Approximate values from a learned model for real and hypothetical materials

BaTiO$_3$ (11$\bar{2}$0) [R3m]/Te$_2$O$_5$ (001) [P2$_1$] by ML-r2SCAN+rVV10 with HSE06 band edges => valence-band edge of the film above that of the substrate 0.3 eV
Ca$_3$V$_2$O$_8$ (100) [C2/m]/Al$_2$O$_3$ (01$\bar{1}$2) [R$\bar{3}$c] by ML-r2SCAN+rVV10 with HSE06 band edges => valence-band edge of the film above that of the substrate 0.0 eV
Th$_3$N$_4$ (0001) [R$\bar{3}$m]/SnO$_2$ (100) [P4$_2$/mnm], fit 2 by ML-r2SCAN+rVV10 with HSE06 band edges => valence-band edge of the film above that of the substrate 2.8 eV
SrO (100) [Fm$\bar{3}$m]/CuInSe$_2$ (110) [I$\bar{4}$2d] by ML-r2SCAN+rVV10 with HSE06 band edges => valence-band edge of the film above that of the substrate -1.5 eV